Estimates for ideal, clean interfaces

ML-r2SCAN+rVV10 gives a cubic ScSb (100)/rutile-type CoF2 (101) junction (remark: this method failed a lab check: work of separation) an ideal work of separation of 0.89 J m-2.
ML-r2SCAN+rVV10 gives Fd-3m YIr2(110) on Fm-3m K2S(110) (remark: this method failed a lab check: work of separation) an ideal work of separation of 1.33 J m-2.